Machine-learning estimates, not calculations

Compound; Theory; Remark; W_sep [J/m2]
V2C(110) on TbHg(100); estimated r²SCAN+rVV10; -; 3.6
Rh2P(111) on TmAu(110); estimated r²SCAN+rVV10; -; 3.2
SrSn(111) on TaNi2(112); estimated r²SCAN+rVV10; -; 2.3
YSe(100) on PaIr3(111); estimated r²SCAN+rVV10; -; 2.5
YCu5(0001) on Zr3O(0001); estimated r²SCAN+rVV10; -; 3.6
SmRh(110) on ZnGa2O4(100); estimated r²SCAN+rVV10; this method failed a lab check: work of separation; 3
Mo2B(211) on Ho(0001); estimated r²SCAN+rVV10; -; 3.7
Fd-3m TiW(110) [bcc (110)] on Imma BaAg2(112); estimated r²SCAN+rVV10; -; 2.2